V2Pt2O9 (P2_1/c, monoclinic) by ML-r2SCAN => v_m 3.37 km s⁻¹
Ta3Pd3GeSi2 (P-62m, hexagonal) by ML-r2SCAN => v_m 2.84 km s⁻¹
MgSc3V3Ni3As7 (P6_3mc, hexagonal) by ML-r2SCAN => v_m 3.65 km s⁻¹
Zn2Pt3O8 (C2/m, monoclinic) by ML-r²SCAN+U => v_m 2.38 km s⁻¹
MgZrFeSn3 (Cm) by ML-r2SCAN => v_m 2.65 km s⁻¹
CaMgRu4Ga2 (R-3m, rhombohedral) by ML-r2SCAN => v_m 2.84 km s⁻¹
Hf3Ni2RhAl3 (P-62m, hexagonal) by ML-r2SCAN => v_m 2.80 km s⁻¹
GaCoAg3Ru (P-43m) by ML-r2SCAN => v_m 2.27 km s⁻¹
Zn4CdS5 (Cm, monoclinic) by ML-r2SCAN => v_m 2.97 km s⁻¹
Y7Se (Cmcm) by ML-r2SCAN => v_m 2.75 km s⁻¹
K5GaGe2 (P2_1/m, monoclinic) by ML-r2SCAN => v_m 1.94 km s⁻¹
Ba8Ag2N3 (P-3m1, trigonal) by ML-r²SCAN+rVV10 => v_m 1.35 km s⁻¹
Sr6CaS3N2 (Cmmm, orthorhombic) by ML-r2SCAN => v_m 3.26 km s⁻¹
ZnBeS2 (Pna2_1, orthorhombic) by ML-r2SCAN => v_m 4.21 km s⁻¹
Li3Ga2Si4Au3 (P3m1, trigonal) by ML-r2SCAN => v_m 2.60 km s⁻¹
Pa5Ge4 (Pmmn, orthorhombic) by ML-r2SCAN => v_m 2.30 km s⁻¹
MgHfRh4Tb2 (P4/mmm, tetragonal) by ML-r2SCAN => v_m 2.49 km s⁻¹
Y3Mg3RhPtGa (P-6, hexagonal) by ML-r2SCAN => v_m 2.39 km s⁻¹
MnHf3Al4 (P4/mmm, tetragonal) by ML-r2SCAN => v_m 3.24 km s⁻¹
Y3Ru4Al12 (P6_3/mmc, hexagonal) by ML-r2SCAN => v_m 4.42 km s⁻¹
VZr3Ru4 (P4/mmm, tetragonal) by ML-r2SCAN => v_m 3.38 km s⁻¹
GdS3 (P6_3/mmc, hexagonal) by ML-r2SCAN => v_m 2.29 km s⁻¹
TiNbIr2 (P4/mmm, tetragonal) by ML-r2SCAN => v_m 3.10 km s⁻¹
V2ZrO (Cmmm, orthorhombic) by ML-r2SCAN => v_m 4.18 km s⁻¹
VCd2CuBiP3 (P-3m1, trigonal) by ML-r2SCAN => v_m 2.21 km s⁻¹
CaLaZnNbO6 (R3m, rhombohedral) by ML-r2SCAN => v_m 3.65 km s⁻¹
Sn4Au (P-1) by ML-r2SCAN => v_m 1.49 km s⁻¹
Sc2CoRu (Fm-3m, cubic) by ML-r2SCAN => v_m 3.42 km s⁻¹
La2Y6In (P-3m1, trigonal) by ML-r2SCAN => v_m 2.36 km s⁻¹
ZrVIr2 (P4/mmm) by ML-r2SCAN => v_m 3.03 km s⁻¹
Ba3Cu2In9 (Immm, orthorhombic) by ML-r2SCAN => v_m 2.13 km s⁻¹
BaLaCuSbO6 (I41/amd) by ML-r2SCAN => v_m 3.47 km s⁻¹